At the ML model of a dielectric-dependent hybrid with spin–orbit coupling level, PbSnO3/AgNbO3 on LaAlO3(001) (remark: this method failed a lab check) shows a ΔE$_{c}$ (second layer relative to the first layer) of -0.83 eV.

At the ML model of a dielectric-dependent hybrid with spin–orbit coupling level, the Ba$_{0.5}$Sr$_{0.5}$HfO$_{3}$/BiScO$_{3}$ heterojunction (substrate: LaAlO$_{3}$(001)) (remark: this method failed a lab check) shows a ΔE$_{c}$ (second layer relative to the first layer) of -0.86 eV.

At the ML model of a dielectric-dependent hybrid with spin–orbit coupling level, the CaZr$_{0.5}$Ge$_{0.5}$O$_{3}$/PbTiO$_{3}$ heterojunction (substrate: PbGeO$_{3}$(001)) (remark: this method failed a lab check) shows a ΔE$_{c}$ (second layer relative to the first layer) of -2.56 eV.

At the ML model of a dielectric-dependent hybrid with spin–orbit coupling level, β-In0.5Ga1.5O3/β-In0.25Ga1.75O3 on β-Ga2O3(−201) (remark: this method failed a lab check) shows a ΔE$_{c}$ (second layer relative to the first layer) of 0.12 eV.

According to an ML model of a dielectric-dependent hybrid with spin–orbit coupling, Ca0.5Pb0.5TiO3/KTa0.25Sb0.75O3 on BaZr0.5Ti0.5O3(001) (remark: this method failed a lab check) has a ΔE$_{c}$ (second layer relative to the first layer) of -1.27 eV.

According to an ML model of a dielectric-dependent hybrid with spin–orbit coupling, the La$_{0.5}$Bi$_{0.5}$Al$_{0.75}$Sc$_{0.25}$O$_{3}$/AgTaO$_{3}$ heterojunction (substrate: SrTiO$_{3}$(001)) (remark: this method failed a lab check) has a ΔE$_{c}$ (second layer relative to the first layer) of -0.63 eV.

At the ML model of a dielectric-dependent hybrid with spin–orbit coupling level, the β-AlIn$_{0.25}$Ga$_{0.75}$O$_{3}$/β-Ga$_{2}$O$_{3}$ heterojunction (substrate: β-Al$_{0.5}$In$_{0.25}$Ga$_{1.25}$O$_{3}$(010)) (remark: this method failed a lab check) shows a ΔE$_{c}$ (second layer relative to the first layer) of -0.62 eV.

According to an ML model of a dielectric-dependent hybrid with spin–orbit coupling, CaGeO3/Ba0.5Pb0.5TiO3 on BiScO3(001) (remark: this method failed a lab check) has a ΔE$_{c}$ (second layer relative to the first layer) of 0.15 eV.

At the ML model of a dielectric-dependent hybrid with spin–orbit coupling level, the β-(Al$_{0.75}$In$_{0.25}$)$_{2}$O$_{3}$/β-(Al$_{0.375}$Ga$_{0.625}$)$_{2}$O$_{3}$ heterojunction (substrate: β-Al$_{1.5}$In$_{0.5}$O$_{3}$(010)) (remark: this method failed a lab check) shows a ΔE$_{c}$ (second layer relative to the first layer) of -0.01 eV.

At the ML model of a dielectric-dependent hybrid with spin–orbit coupling level, SrHf0.5Ge0.5O3/NaSbO3 on KNbO3(001) (remark: this method failed a lab check) shows a ΔE$_{c}$ (second layer relative to the first layer) of -4.04 eV.

At the ML model of a dielectric-dependent hybrid with spin–orbit coupling level, the β-Al$_{0.5}$In$_{0.25}$Ga$_{1.25}$O$_{3}$/β-AlGaO$_{3}$ heterojunction (substrate: β-Al$_{1.25}$Ga$_{0.75}$O$_{3}$($\bar{2}$01)) (remark: this method failed a lab check) shows a ΔE$_{c}$ (second layer relative to the first layer) of 0.70 eV.

At the ML model of a dielectric-dependent hybrid with spin–orbit coupling level, the β-(In$_{0.125}$Ga$_{0.875}$)$_{2}$O$_{3}$/β-(Al$_{0.75}$Ga$_{0.25}$)$_{2}$O$_{3}$ heterojunction (substrate: β-Al$_{0.75}$In$_{0.25}$GaO$_{3}$(001)) (remark: this method failed a lab check) shows a ΔE$_{c}$ (second layer relative to the first layer) of 1.43 eV.